Estimates for ideal, clean interfaces

crystal, functional, remark, result
Cmcm ScSi(001) on Pnnm CaCl2(100), estimated r2SCAN+rVV10, this method failed a lab check: work of separation, work of interfacial separation 0.6 J/m^2
cubic InP(110) on a cubic Rb2PbCl6(110) substrate, estimated r2SCAN+rVV10, -, work of interfacial separation 0.8 J/m^2
Pm-3n V3Sb(100) on Pnma TiSi(001), estimated r2SCAN+rVV10, -, work of interfacial separation 3.1 J/m^2
cubic BaNbO3(110) on a cubic PtSn2(111) substrate, estimated r2SCAN+rVV10, -, work of interfacial separation 0.9 J/m^2
hexagonal Tm(0001) on a cubic TbZn(110) substrate, estimated r2SCAN+rVV10, -, work of interfacial separation 2.4 J/m^2
orthorhombic ZrPtGe(100) on a cubic MgAu(111) substrate, estimated r2SCAN+rVV10, -, work of interfacial separation 2.7 J/m^2
cubic HoTl(110) on a cubic BeSe(110) substrate, estimated r2SCAN+rVV10, this method failed a lab check: work of separation, work of interfacial separation 1.2 J/m^2
orthorhombic YGe(001) on an orthorhombic AlInN2(010) [wurtzite (10-10)] substrate, estimated r2SCAN+rVV10, this method failed a lab check: work of separation, work of interfacial separation 2.7 J/m^2
Fm-3m Ir(111) on P-6m2 InSe(0001), estimated r2SCAN+rVV10, this method failed a lab check: work of separation, work of interfacial separation 1 J/m^2
Li(110) coating on VN(110), estimated r2SCAN+rVV10, "this method has passed no lab check, and failed one on pairs that react", work of separation (WoS) 2.5 J/m^2
trigonal Ti6O(0001) on a trigonal Pr2O3(0001) substrate, estimated r2SCAN+rVV10, this method failed a lab check: work of separation, work of interfacial separation 2.3 J/m^2
P6/mmm YGa2(10-11) on Pm-3m MgAu(111), estimated r2SCAN+rVV10, -, work of interfacial separation 2.1 J/m^2